Calculated results with some random noise added

According to approximate DFT-HSE06, a complex of a vacancy on the aluminum sublattice and the hydrogen interstitial in theta-Al$_{2}$O$_{3}$ has a complex binding energy (neutral defects, positive = bound) of 6.17 eV.
According to approximate DFT-HSE06, a complex of aluminum on the hafnium site and calcium on the hafnium site in monoclinic HfO$_{2}$ (space group P2$_{1}$/c, no. 14) has a complex binding energy (Al$_{\mathrm{Hf}}^{-}$ + Ca$_{\mathrm{Hf}}^{2-}$ → (Al$_{\mathrm{Hf}}$-Ca$_{\mathrm{Hf}}$)$^{3-}$, positive = bound) of -0.05 eV.